Estimated by a model fitted to DFT

Crystal & Space group & Case & Functional & Result \\
\hline
α-aluminum(III) oxide & R$\bar{3}$c & pair made of calcium at the aluminum position and lithium at the aluminum position & estimated HSE06 & binding energy of the complex for Fermi energy at mid-gap (energy released on pairing) -0.82 eV \\
β-Ga2O3 & C2/m & Ca on Ga's site next to Mg on Ga's site & ML-predicted HSE06 & binding energy of the complex for Fermi level at the host's own trapped hole's level (energy released on pairing) 0.57 eV \\
bixbyite In2O3 & Ia-3 & Li on In's site next to interstitial K & surrogate HSE06 & binding energy of the complex for $\mathrm{Li_{In}}$[0] + $\mathrm{K_{i}}$[+1] → ($\mathrm{Li_{In}}$–$\mathrm{K_{i}}$)[+1] (energy released on pairing) 0.82 eV \\
diamond cubic elemental silicon & - & pair made of a substitutional palladium dopant and manganese in an interstitial position & ML-estimated HSE06 & binding energy of the complex for $\mathrm{Pd_{Si}}$[-1] + $\mathrm{Mn_{i}}$[+1] → ($\mathrm{Pd_{Si}}$–$\mathrm{Mn_{i}}$)[0] (energy released on pairing) 1.46 eV \\
polar orthorhombic hafnium(IV) oxide & Pca2$_{1}$ & pair made of magnesium at the hafnium position and phosphorus at the oxygen position & ML-predicted HSE06 & binding energy of the complex for $\mathrm{Mg_{Hf}}$[-2] + $\mathrm{P_{O}}$[+5] → ($\mathrm{Mg_{Hf}}$–$\mathrm{P_{O}}$)[+3] (energy released on pairing) 3.67 eV \\
hexagonal gallium mononitride & - & pair made of beryllium in an interstitial position and the gallium self-interstitial & surrogate HSE06 & binding energy of the complex for $\mathrm{Be_{i}}$[+2] + $\mathrm{Ga_{i}}$[+1] → ($\mathrm{Be_{i}}$–$\mathrm{Ga_{i}}$)[+3] (energy released on pairing) -0.6 eV \\